Rough figures, taken from calculations and perturbed at random

We ran approximate HSE06 on the Li_Zn-Zn_Ga complex in crystalline InGaZnO4, with Ga and Zn ordered in rows and found that its pair binding energy (Li_Zn(-1) + Zn_Ga(0) → Li_Zn–Zn_Ga(-1)) is -0.11 eV.
We ran approximate HSE06 on Be on B's site next to C on B's site in h-BN in P63/mmc and found that its binding energy with the Fermi level at the valence band's top is 1.21 eV.
We ran approximate HSE06 on Te substituting for As directly beside a vacant Al site in zinc-blende AlAs (remark: v_Al(+1) can rearrange into a lower defect; v_Al can rearrange into a lower defect) and found that its binding energy (positive if they attract) (Fermi level at the valence band's top) is 0.68 eV.
We ran approximate HSE06 on Al on Hf's site next to Ta on Hf's site in Hf0.5Zr0.5O2 in hafnia's polar orthorhombic form, with Hf and Zr in alternate (001) planes (remark: some electrons of Al_Hf–Ta_Hf(-5) may be the host's own; Al_Hf–Ta_Hf(-5) may not be converged; some electrons of Ta_Hf(-4) may be the host's own) and found that its Fermi-level-dependent binding energy at the conduction band's bottom is 0.1 eV.
When the As_C-Sn_C pair in diamond is calculated with approximate HSE06 (remark: As_C–Sn_C(0) may not be converged), the binding energy (positive if they attract) (As_C(0) + Sn_C(0) → As_C–Sn_C(0)) is -2.47 eV.
We ran approximate HSE06 on S on As's site next to a vacancy of Ga in zinc-blende GaAs (remark: v_Ga can rearrange into a lower defect) and found that its binding energy when E_F lies at the conduction band's bottom is 1.34 eV.
When substitutional C on the Ga sublattice next to Ca replacing a Ga atom in wurtzite GaN is calculated with approximate HSE06, the stabilization energy of the pair in C_Ga(+1) + Ca_Ga(-1) → C_Ga–Ca_Ga(0) is 1.38 eV.
We ran approximate HSE06 on the Mg-on-Zr substitution next to Nb on the Zr sublattice in monoclinic ZrO2 (remark: the host may rearrange around Mg_Zr–Nb_Zr(+1)) and found that its energy lowering upon pairing, Mg_Zr(0) + Nb_Zr(+1) → Mg_Zr–Nb_Zr(+1) is 0.58 eV.
When a Ga_Sb substitution paired with a H_i interstitial in GaSb-I is calculated with approximate HSE06 (remark: the host may rearrange around H_i(-1)), the binding energy with the Fermi level at the conduction band's bottom is 0.6 eV.
We ran approximate HSE06 on aluminum substituting for scandium paired with nitrogen in place of one oxygen atom in bixbyite Sc2O3 and found that its complex binding energy, Al_Sc(0) + N_O(+4) → Al_Sc–N_O(+4) is 0.75 eV.
When a vacant Hf site beside Sn replacing a Hf atom in baddeleyite-type HfO2 is calculated with approximate HSE06 (remark: the host may rearrange around Sn_Hf–v_Hf(0); Sn_Hf–v_Hf can rearrange into a lower defect; the host may rearrange around v_Hf(0)), the fixed-charge binding energy (q = 0) is -1.13 eV.
We ran approximate HSE06 on the N_O-Y_Hf pair in HfSiO4 in I41/amd and found that its charge-conserving binding energy for N_O(+1) + Y_Hf(-1) → N_O–Y_Hf(0) is 0.94 eV.
When substitutional N on the O site next to the Ge-on-Y substitution in cubic Y2O3 in Ia-3 is calculated with approximate HSE06, the binding energy of the complex formed via Ge_Y(+1) + N_O(+2) → Ge_Y–N_O(+3) is 0.94 eV.
When a complex of P in place of one C atom and an extra, interstitial C atom in 4H-SiC is calculated with approximate HSE06 (remark: P_C–C_i(0) is lower with its parts further apart), the binding energy (positive if they attract) (between neutral defects) is 1.09 eV.
We ran approximate HSE06 on Fe substituting for Ti next to an empty O lattice site in antiferrodistortive SrTiO3 (remark: sensitive to the host's soft mode; the perfect host can distort, which the reference lacks) and found that its stabilization energy of the pair in Fe_Ti(+1) + v_O(+2) → Fe_Ti–v_O(+3) is -0.04 eV.
When a vacancy of Se next to a vacancy of Zn in zinc-blende ZnSe is calculated with approximate HSE06, the binding energy of the complex formed via v_Se(+2) + v_Zn(-2) → v_Se–v_Zn(0) is 1.66 eV.